Surrogate-model predictions

* m-HfO2, vacant Hf site beside Ba in place of one Hf atom: estimated HSE06 (remark: shallow levels aren't counted) transition level below conduction band (-4/-6) 2.61 eV
* InGaZnO4 (space group P2/m), first-neighbour pair formed by the N_O substitutional defect and W occupying one Ga site, an ordered alloy: ML-estimated HSE06 (remark: shallow levels aren't counted) transition level for +2/+1 relative to the VBM 2.37 eV
* α-quartz SiO2 (space group P3221), empty Si lattice site next to the H interstitial: ML-predicted HSE06 (remark: shallow levels aren't counted) ε(0/-1) above the valence band maximum 3.12 eV
* beta-Ga2O3 (space group C2/m), B on the Ga sublattice and a vacancy on the O sublattice side by side: estimated HSE06 binding energy (positive if they attract) (B_Ga(0) + v_O(0) → B_Ga–v_O(0)) 0.08 eV
* h-BN (space group P63/mmc), nearest-neighbor pair of Si replacing a B atom and Br at a N site: ML-estimated HSE06 (remark: shallow levels aren't counted) E(0/-1) − E_VBM 4.59 eV
* tetragonal ZrO2, Fe atom at an interstitial site [0]: ML-r2SCAN diffusion barrier 1.39 eV
* HfZrO4 (space group Pc), In_Hf-Cu_i complex, an ordered alloy: ML-predicted HSE06 (remark: shallow levels aren't counted) ε(0/-2) above the valence band maximum 4.92 eV
* 4H-SiC, nearest-neighbor pair of a C interstitial and substitutional As on the C sublattice: estimated HSE06 binding energy at E_F = the conduction band's bottom 1.04 eV
* β-Si3N4, Nb occupying one Si site in the first coordination shell of the Al_Si substitutional defect: ML-HSE06 binding energy with the Fermi level at the conduction band's bottom -0.66 eV
* wurtzite AlN, Li_i interstitial beside tin on the aluminum site: ML-estimated HSE06 binding energy (positive if they attract) (Sn_Al(-1) + Li_i(+1) → Sn_Al–Li_i(0)) 1.12 eV
* corundum (Al2O3), copper interstitial paired with a hydrogen atom at an interstitial site: surrogate HSE06 (remark: shallow levels aren't counted) transition level for +2/0 relative to the VBM 4.87 eV
* Si-I, Ga on Si's site next to Pd on Si's site: ML-HSE06 binding energy of the complex formed via Ga_Si(-1) + Pd_Si(0) → Ga_Si–Pd_Si(-1) 0.38 eV
* bulk 2H-MoS2, nearest-neighbour configuration of Sr at a site normally held by Mo and Hf substituting for Mo: ML-predicted HSE06 binding energy (attraction positive) for Hf_Mo(0) + Sr_Mo(0) → Hf_Mo–Sr_Mo(0) 0.92 eV
* wurtzite GaN, Sn on Ga's site next to Y on Ga's site: estimated HSE06 binding energy (attraction positive) for Sn_Ga(+1) + Y_Ga(0) → Sn_Ga–Y_Ga(+1) -0.03 eV
* rutile TiO2 (space group P42/mnm), vacancy of O next to interstitial C: ML-estimated HSE06 complex binding energy for total charge +6 0.19 eV
* Ru (space group P63/mmc), P hopping via vacancies, hcp, on Ru's site, paired with a vacancy of Ru: surrogate r2SCAN energy barrier for diffusion (excluding formation) 1.77 eV
* litharge-type SnO, interstitial Pd atom, q = 0: ML-predicted HSE06 kinetic barrier to long-range diffusion 0.65 eV
* zinc-blende GaSb (space group F-43m), complex of Ca on the Ga sublattice and the F_Sb substitutional defect at nearest-neighbour separation: ML-HSE06 (remark: shallow levels aren't counted) ε(+1/0) − E_V 0.45 eV
* diamond-cubic Ge (space group Fd-3m), Cl on Ge's site next to interstitial vanadium (V, which isn't a vacancy): surrogate HSE06 (remark: shallow levels aren't counted) (+/0) CTL above the VBM 0.35 eV
* zinc-blende ZnTe, Ni_Zn-P_Te pair: ML-estimated HSE06 (remark: shallow levels aren't counted) -1/-2 level, VBM-referenced 1.49 eV
* zinc-blende GaAs (space group F-43m), complex of a F_As substitution and substitutional gallium on the arsenic sublattice: surrogate HSE06 binding energy of the +2 complex 0.53 eV
* wurtzite ZnO, C on Zn's site next to S on O's site: estimated HSE06 (remark: shallow levels aren't counted) +2/0 level, VBM-referenced 2.12 eV
* zinc-blende SiGe (space group F-43m), Pd on Si's site next to interstitial O, an ordered alloy: estimated HSE06 (remark: shallow levels aren't counted) transition level below conduction band (0/-1) 0.58 eV
* Y2O3 (space group Ia-3), N migration by the interstitial mechanism, bixbyite, charge -1: ML-estimated r2SCAN long-range migration barrier 1.45 eV